Throughout this document, values are a machine-learned model's estimates of what the named functional would produce, not calculations or measurements. Some random noise has been added.

The value we adopt for the ML-predicted r2SCAN+rVV10 relaxed film-substrate work of separation of LiCl(001) (rock salt structure) covered first with 0.80 ML of H and then with Zn(0001) (remark: this method failed a lab check: a work of adhesion's change between two substrates) is 0.52 J/m2.
Within the ML-predicted HSE06 approximation, the binding energy (neutral pair relative to its separate neutral parts, positive if bound) for one Ta atom in place of a host Si atom as a nearest neighbour of the Hf interstitial in β-Si3N4 takes the value about 0.71 eV.
Applied to the Sb_Si substitutional defect adjacent to Pt on the Ge sublattice in SiGe, ML-predicted HSE06 gives the neutral-pair binding energy (positive when the pair is more stable than its separate neutral parts) as 1.1 eV.
The ML-predicted HSE06 prediction for the binding energy (neutral pair relative to its separate neutral parts, positive if bound) of a single F atom replacing Si with an extra Ta atom between lattice sites as its nearest neighbour in Si is 3.2 eV.
ML-predicted HSE06 | the nearest-neighbour configuration of Y occupying one Sr site and Br on the O sublattice in SrTiO3 | neutral-pair binding energy (positive when the pair is more stable than its separate neutral parts) | about 1.23 eV
For CuAu(101) deposited over N at an areal density of 9.6 nm^-2 on ζ-Fe2N-type V2C(110) (remark: this method has passed no lab check, and failed one on pairs that react), the relaxed separation work expected from ML-predicted r2SCAN+rVV10 is 1.4 J/m2.
The predicted defect-pair binding energy for one Fe atom in an interstitial position and Au substituting for Zn on neighbouring sites in ZnO (remark: all defects neutral), using ML-predicted HSE06, is 3.21 eV.
Here the minimum segregation energy (interface minus semiconductor interior, at the most favourable site) for the WSi2/Ge(001) heterointerface hosting an extra Ti atom between lattice sites (remark: an idealized interface) is given by ML-predicted r2SCAN as -3.3 eV.
The ML-predicted r2SCAN functional places the segregation energy for Sn substituting for Si where Yb3Si5 meets SiGe(001) (remark: an idealized interface) at about -0.3 eV.
Result for Os(0001) on YF3(001) (β-YF3 structure) with a sheet density of 8.0e14 B atoms per cm² where the two meet (remark: not checked against measurements), ML-predicted r2SCAN level, film-substrate work of separation (including relaxation, with the impurity remaining on the surface where it is more stable): 0.1 J/m².
For the dopant-decorated vacancy In3V in Si with a single Zn interstitial attached (remark: all defects neutral), the interstitial-to-cluster binding energy expected from ML-predicted HSE06 is about 2.17 eV.
ML-predicted HSE06 predicts the binding energy (neutral pair relative to its separate neutral parts, positive if bound) for a complex of Te on the O sublattice and a single Fe atom replacing Ge at nearest-neighbour separation in GeO2 (P3121) to be 1.68 eV.
The energy of segregation (dopant at the optimal interface site minus dopant in the semiconductor) for an interstitial F atom at the plane of contact between WSi2 (MoSi2 type) and Ge(001) (remark: an idealized interface), according to ML-predicted r2SCAN, is -1.2 eV.
